| crystal | space group | functional | remark | result |
|---|---|---|---|---|
| Ni₆AsSe₂ | P6̄2m | ML-r²SCAN | without LO-TO splitting | ω_max(Γ) 283 cm⁻¹ |
| SrMoO₄(001)/Mo(110) interface | - | ML-r2SCAN+rVV10 with HSE06 band edges | - | n-type SBH 0.80 eV |
| AcInO₃ | P6₃cm | ML-r²SCAN | - | static dielectric constant ε_0 13.1 |
| La₂Te₃ | Immm | an ML model of a calculation of effective masses (r2SCAN on HSE06+D3's structure, without spin-orbit coupling) | - | ⟨m_h*⟩ 0.61 m_0 |